Estimates from a network trained on simulations for possibly hypothetical materials (not calculations)

ML-PBEsol+U run on CeAg₂O₄ in No. 15 finished: refractive index n = 3.4
ML-r²SCAN run on Na3SbS3 in P213 finished: refractive index n = 2.1
ML-HSE06 run on Zr₂Ta₁₄CuMo₇O₄₈ in No. 1 finished: refractive index n = 2.4
ML-HSE06 run on Zn₃MoN₄ in No. 12 finished: refractive index n = 2.5
ML-r²SCAN run on Sn₃PbC₈O₁₆ in No. 2 finished: refractive index n = 1.8
ML-HSE06 run on Mg₃InSbMoO₁₀ in No. 146 finished: refractive index n = 2.0
ML-HSE06 run on LuVSe₃ in No. 62 finished: refractive index n = 3.1
ML-r²SCAN run on YIr₂P₂ in No. 154 finished: refractive index n = 5.2
ML-r²SCAN run on BaAlON in Pca21 finished: refractive index n = 2.1
ML-PBEsol+U run on Ca₂FeReTe₆ in No. 14 finished: refractive index n = 4.2
ML-r²SCAN run on LiMg₂InS₄ in No. 8 finished: refractive index n = 2.1
ML-HSE06, of the electrons alone, at long wavelengths run on InLuO₃ in No. 62 finished: refractive index n = 2.0